| compound | symmetry | case | functional | remark | result |
|---|---|---|---|---|---|
| SnSe (100) [Pnma]/SiO2 (10-10) [P3221] interface, lattice match 2 | - | - | ML-r2SCAN+rVV10 with HSE06 band edges | - | E_v(film) - E_v(substrate) 3.82 eV |
| amorphous As28Ge16Te41Se15 | - | - | an ML model of a learned potential | - | mass density ρ_m 4.95 g cm⁻³ |
| LaZn4 | I4/m | - | ML-r2SCAN | - | modulus of elasticity in shear 28.3 GPa |
| Ta24Al2CoNi3Sn6 | Pm | interstitial Ni (Ni_i) diffusion, path: the easiest | ML-r2SCAN on a learned potential's paths | - | E_mig 0.90 eV |
| RhAsS | P213 | at 300 K | ML-r2SCAN | - | isotope-pure lattice thermal conductivity (LTC) 33 W/m·K |
| RaTiO3 | C2221 | - | ML-r2SCAN | - | optical permittivity ε_opt 5.15 |
| NbC (001)–Sb (0001) interface | - | - | ML-r2SCAN+rVV10 | this method failed a lab check | W_sep 0.69 J/m^2 |
| Bi | R-3m | dilute Pt solute | ML-r2SCAN+rVV10 | - | solution energy E_sol (elemental solute reference) 0.73 eV |
| EuTeS2 | R-3m | - | ML-r2SCAN | - | resistivity ρ at 300 K 63 micro-ohm cm |
| two-layer ZrTe5 | - | - | ML-r2SCAN+rVV10 | this method failed a lab check | work of separation W_sep 0.270 J/m^2 |
| Si0.27Se0.45S0.28 glass | - | - | ML-r2SCAN+rVV10 | a learned potential made the glass | Young modulus 11.5 GPa |
| CaGe4Se5 | P1 | (22-1)-oriented surface | ML-r2SCAN | - | ionization potential 4.89 eV |
| FrLiTeCl6 | P312 | - | ML-r2SCAN+rVV10 | - | hole eff. mass 14.1 m₀ |
| NdInAl2O6 | Pmc21 | (211)-oriented surface | ML-r2SCAN | - | surface formation energy 1.60 J/m^2 |
| GaAs0.75Sb0.25/ZnS0.4375Te0.5625 heterostructure, (001) orientation, at the in-plane lattice constant of GaP | - | - | ML-HSE06 + SOC | this method failed a lab check | E_c(second layer) - E_c(first layer) 0.19 eV |
| BaMgAsF | P4/nmm | (001)-oriented surface | ML-r2SCAN+rVV10 | - | surface formation energy 0.74 J/m^2 |
| VH2 | P6/mmm | - | ML-r2SCAN, quasi-harmonic to first order | - | r²SCAN orientation-averaged coefficient of linear thermal expansion at room temperature 10.5 10⁻⁶/K |
| Sr6Be5Al5Ni6Sn6 | I-4 | - | ML-r2SCAN | - | predicted energy gap 0.00 eV |
| Tb (0001) [P63/mmc]/NaH (100) [Fm-3m] interface | - | - | ML-r2SCAN+rVV10 | this method failed a lab check | W_sep 0.73 J/m^2 |
| Au with I in solid solution (800 K) | - | - | ML-r2SCAN | - | grain boundary segregation free energy -0.66 eV |
| Rb3Al2As3 | P21/m | native Al interstitial (Al_i) | ML-r2SCAN+rVV10 with HSE06 band edges | further charges may be stable | transition level ε(+1/0) measured from the VBM 1.24 eV |
| YZr2Ti6Ga3 | I-42m | - | ML-r2SCAN | - | predicted energy gap 0.00 eV |
| Sc0.52Lu0.48O1.5 glass | - | - | ML-r2SCAN+rVV10 | a learned potential made the glass | Young modulus 128 GPa |
| BaAgAl2 | Cmcm | (010)-oriented surface | ML-r2SCAN | - | surface formation energy 0.59 J/m^2 |
| NdMn3Ge4O12 | Im-3 | - | ML-r2SCAN+U | - | hole eff. mass 7.1 m₀ |
| TiOI | Pmmn | - | ML-r2SCAN+U | - | enthalpy of formation -2.19 eV per atom |
| monolayer HfSe2 contacted by Ir (110) | - | - | ML-r2SCAN+rVV10 with HSE06 band edges | this method failed a lab check | electron Schottky barrier 0.42 eV |
| Hf2Pt9Al | P-31m | - | ML-r2SCAN | - | Drude plasma frequency 2.87 eV |
| graphite-type C (0001)–CuAu (101) interface | - | - | ML-r2SCAN+rVV10 | this method failed a lab check | W_sep 0.47 J/m^2 |
| zirconium hafnium oxynitride glass (Hf/(Zr+Hf) = 0.4, N/(N+O) = 0.34) | - | - | ML-r2SCAN | a learned potential made the glass | zero-frequency dielectric constant 26.4 |
| Ni3GaN | Pm-3m | - | ML-r2SCAN+rVV10 | - | incompressibility 227 GPa |
| BaSbTe3 | P212121 | neutral vacant Ba site (Va_Ba), Ba-rich | ML-r2SCAN | - | formation energy 5.45 eV |